ML estimates for known or invented materials

## K2AlAgTe3 (space group P63/mmc)
ML-r2SCAN+rVV10 results
energy of cohesion: 3.10 eV per atom

## WRu₃Ga₂C₂ (space group P3m1)
ML-DFT (r2SCAN) results
energy of cohesion: 5.99 eV per atom

## Pd₂CuAl (space group I4/mmm)
ML-DFT (r2SCAN) results
energy of cohesion: 4.59 eV per atom

## NdCa₇ (space group Fm-3m)
ML-DFT (r2SCAN) results
energy of cohesion: 2.27 eV per atom

## Sb₃IrO (space group Pm-3m)
ML-DFT (r2SCAN) results
energy of cohesion: 3.91 eV per atom

## La3Mg3Tl4Pt4 (space group P4/mbm)
ML-r2SCAN+rVV10 results
energy of cohesion: 4.41 eV per atom

## FrCsCu8As6O24 (space group I-42d)
ML-DFT (r2SCAN) results
energy of cohesion: 4.14 eV per atom

## YSb₂S₅ (space group R-3m)
ML-r2SCAN+rVV10 results
energy of cohesion: 3.98 eV per atom

## C₁₈H₁₈CoSr₄O₆ (space group P-1)
ML-r2SCAN+rVV10 results
energy of cohesion: 5.13 eV per atom

## MgZr2Al2VN5 (space group P1)
ML-DFT (r2SCAN) results
energy of cohesion: 5.85 eV per atom

## Rb₃Sb₂O₂ (space group C2/m)
ML-DFT (r2SCAN) results
energy of cohesion: 3.07 eV per atom

## Sb₂Te₂Se (space group R3m)
ML-r2SCAN+rVV10 results
energy of cohesion: 2.83 eV per atom

## CsNpF₆ (space group R-3)
ML-DFT (r2SCAN) results
energy of cohesion: 4.88 eV per atom

## TaYb₂MoPt₂ (space group Fmm2)
ML-DFT (r2SCAN) results
energy of cohesion: 5.57 eV per atom

## CeYIn₈N₁₀ (space group P1)
ML-DFT (r2SCAN) results
energy of cohesion: 4.20 eV per atom

## Cu₃₂SnGe₃ (space group I4/mmm)
ML-DFT (r2SCAN) results
energy of cohesion: 3.86 eV per atom

## Ta4NiRh5 (space group P-1)
ML-DFT (r2SCAN) results
energy of cohesion: 6.92 eV per atom

## Co₃Bi₄Pd₂RuRh₆ (space group R-3m)
ML-r2SCAN+rVV10 results
energy of cohesion: 4.68 eV per atom

## CuCd₃AlTe₅ (space group P1)
ML-r2SCAN+rVV10 results
energy of cohesion: 2.87 eV per atom

## ThCo (space group Pmma)
ML-DFT (r2SCAN) results
energy of cohesion: 5.53 eV per atom

## Zn₃Ta₇O₂₀ (space group Cmm2)
ML-DFT (r2SCAN) results
energy of cohesion: 6.66 eV per atom

## HfGe₁₅Te₁₆ (space group R-3m)
ML-r2SCAN+rVV10 results
energy of cohesion: 3.45 eV per atom

## Hf2Rh3Co3 (space group Pmmm)
ML-DFT (r2SCAN) results
energy of cohesion: 5.90 eV per atom

## La₂Yb₂Te₅ (space group C2/m)
ML-r2SCAN+rVV10 results
energy of cohesion: 4.64 eV per atom

## Pd3Pt3Rh5Au (space group P21/m)
ML-DFT (r2SCAN) results
energy of cohesion: 4.96 eV per atom

## Sr3TaNb3N8 (space group R-3m)
ML-DFT (r2SCAN) results
energy of cohesion: 5.96 eV per atom

## K₂FeWSe₄ (space group Fddd)
ML-r2SCAN+rVV10 results
energy of cohesion: 4.07 eV per atom

## Mn₂Rh₅FePt₂ (space group P4/mbm)
ML-DFT (r2SCAN) results
energy of cohesion: 5.23 eV per atom

## Sr3Be2As4 (space group P4/mmm)
ML-r2SCAN+rVV10 results
energy of cohesion: 3.84 eV per atom

## Ti₅Fe₂Ru₈Sn₂Si₃ (space group I4/mmm)
ML-r2SCAN+rVV10 results
energy of cohesion: 6.17 eV per atom

## La₆YPt₅ (space group Cmmm)
ML-DFT (r2SCAN) results
energy of cohesion: 5.68 eV per atom

## U₂Ir₃In₅ (space group Ibam)
ML-DFT (r2SCAN) results
energy of cohesion: 4.80 eV per atom